Machine-learning estimates, not calculations

[ML-estimated HSE06] 4H-SiC, nearest-neighbour configuration of interstitial K and substitutional Mg on the Si site (remark: shallow levels aren't counted): thermodynamic 0/-1 level above the valence band = 0.75 eV
[ML-predicted HSE06] monoclinic HfO2, one Li atom in an interstitial position next to the Na_Hf substitutional defect: binding energy of the -2 complex = 1.47 eV
[ML-estimated HSE06] monoclinic ZrO2, interstitial F as a nearest neighbour of Cu at an interstitial site (remark: shallow levels aren't counted): ε(0/-2) referenced to the valence band edge = 4.81 eV